Output of a DFT surrogate for real and hypothetical materials (not calculations)

With ML-r2SCAN with hybrid band edges, we obtain for amorphous Al0.7Be0.3O1.2Sm0.3 on 4H-SiC (remark: a learned potential made the glass; this method failed a lab check; 4f levels left out) a ΔE_c (insulator minus the semiconductor) of 0.82 eV.
Calculations on a-B₂O₃ on a Ga₂AsP substrate with ML-r2SCAN with hybrid band edges (remark: a learned potential made the glass; this method failed a lab check) yield a ΔE_c (insulator minus the semiconductor) of 3.90 eV.